{"formula": "junction between GaP0.0625As0.9375 and Ga0.6875Al0.3125As (substrate: GaAs(001))", "xc": "ML-HSE06 + spin-orbit coupling", "remark": "this method failed a lab check", "Ec(second layer) - Ec(first layer) [eV]": 0.2}
{"formula": "monoclinic ScLaC2", "sg": "P2_1/c", "xc": "ML-DFT-r2SCAN", "shear modulus G [GPa]": 47}
{"formula": "tetragonal Tl3SbBr6", "sg": "P4_2/m", "xc": "ML-DFT-HSE06", "estimated electronic band gap [eV]": 2.6}
{"formula": "tetragonal HgK2GeS4", "sg": "I-42m", "case": "(100)-oriented surface", "xc": "ML-DFT-r2SCAN", "ionization potential [eV]": 6.1}
{"formula": "CsSb2", "sg": "I4122", "xc": "ML-r2SCANh", "estimated electronic band gap [eV]": 1.3}
{"formula": "Tl(0001) on BaF2(111) (fluorite structure)", "xc": "ML-r2SCAN+rVV10 with HSE06 band edges", "ΦBn [eV]": 3.0}
{"formula": "hexagonal LaYO3", "sg": "P6_3cm", "case": "point defect Pb_Y, at the defect's most favorable μ limit", "xc": "ML-r2SCAN with HSE06 band edges", "remark": "further charges may be stable", "defect formation energy at mid-gap [eV]": 0.7}
{"formula": "tetragonal CaGeAs2", "sg": "I-42d", "case": "point defect V_As", "xc": "ML-r2SCAN with HSE06 band edges", "remark": "further charges may be stable", "trap level Et − Ev (0/−) [eV]": 0.4}
{"formula": "a-Si0.74Sc0.26O1.87", "xc": "ML-DFT-r2SCAN", "remark": "a learned potential made the glass", "εs": 6.2}
{"formula": "tetragonal RbIBr", "sg": "I4/mmm", "case": "carriers: electrons", "xc": "ML-HSE06 with spin-orbit coupling where it matters, over all directions", "electron effective mass m* [m_e]": 0.9}
{"formula": "hexagonal Mg34ThB70", "sg": "P6/m", "case": "(20-21)-oriented surface", "xc": "ML-DFT-PBEsol", "workfunction [eV]": 3.8}
{"formula": "a-Si0.97Y0.03O1.99", "xc": "ML-DFT-r2SCAN", "remark": "a learned potential made the glass", "ΔEf [eV atom⁻¹]": -2.9}
{"formula": "rhombohedral Bi", "sg": "R-3m", "case": "dilute-limit Ni incorporation", "xc": "ML-r2SCAN+rVV10", "heat of solution with respect to the pure elemental solute [eV]": 1.8}
{"formula": "PtRe on amorphous ZrO2", "xc": "ML-DFT-r2SCAN", "remark": "a learned potential made the glass", "work per unit area to separate the interface without relaxation [J/m2]": 2.0}
{"formula": "GaP(001) covered by ScNi", "xc": "ML-DFT-r2SCAN", "interface energy [J/m2]": -0.9}
{"formula": "orthorhombic Nd4Na4B2O11", "sg": "Pna2_1", "xc": "ML-DFT-HSE06", "remark": "4f levels left out", "estimated electronic band gap [eV]": 5.4}